## amorphous hafnium tellurium oxynitride (Hf0.95Te0.05O1.15N0.567)
ML-r²SCAN+rVV10 results
remark: a learned potential made the glass
Young's modulus (Y): 158 GPa

## amorphous W0.56Ni0.31P0.13
ML-r²SCAN results
remark: a learned potential made the glass; the modulus is about 15% above a fully relaxed glass's
Young's modulus (Y): 203 GPa

## amorphous Se0.58Sn0.29Te0.13
ML-r²SCAN+rVV10 results
remark: a learned potential made the glass
Young's modulus (Y): 21.9 GPa

## amorphous Ti0.62B0.3La0.08O1.81
ML-r²SCAN+rVV10 results
remark: a learned potential made the glass
Young's modulus (Y): 97 GPa

## amorphous Zn42Ge30Si28 oxide
ML-r²SCAN+rVV10 results
remark: a learned potential made the glass
Young's modulus (Y): 70 GPa

## amorphous Ge57Ta43 oxide
ML-r²SCAN+rVV10 results
remark: a learned potential made the glass
Young's modulus (Y): 69 GPa

## amorphous Nb0.71Al0.29O2.21
ML-r²SCAN+rVV10 results
remark: a learned potential made the glass
Young's modulus (Y): 78 GPa

## amorphous gallium-germanium (80 at.% Ga and 20 at.% Ge)
ML-r²SCAN+rVV10 results
remark: a learned potential made the glass
Young's modulus (Y): 71 GPa

## amorphous Si0.68Mg0.26Ge0.06O1.74
ML-r²SCAN+rVV10 results
remark: a learned potential made the glass
Young's modulus (Y): 75 GPa

## amorphous hafnium aluminum oxynitride (Hf0.76Al0.24O1.689N0.127)
ML-r²SCAN+rVV10 results
remark: a learned potential made the glass
Young's modulus (Y): 157 GPa

## amorphous La0.45Ti0.34Ge0.21O1.78
ML-r²SCAN+rVV10 results
remark: a learned potential made the glass
Young's modulus (Y): 87 GPa

## amorphous C0.54Ta0.3Zn0.16
ML-r²SCAN results
remark: a learned potential made the glass; the modulus is about 15% above a fully relaxed glass's
Young's modulus (Y): 160 GPa